ErOF (space group P4/nmm)
functional: ML-r²SCAN+rVV10
isotopically pure average lattice thermal conductivity at 300 K (r2SCAN, BTE): 5 W/m·K

SrYAgSeS2 (space group Cmcm), absolute temperature 300 K
functional: ML-r2SCAN
lattice contribution to thermal conductivity in the isotopically pure limit: 1.6 W/m·K

CaGd3TiWO10 (space group C2/c)
functional: ML-r2SCAN
isotopically pure average lattice thermal conductivity at 300 K (r2SCAN, BTE): 2.9 W/m·K

AlBO3 (space group P2/c), temperature: 300
functional: ML-r2SCAN
isotopically pure average lattice thermal conductivity at 300 K (r2SCAN, BTE): 33 W/m·K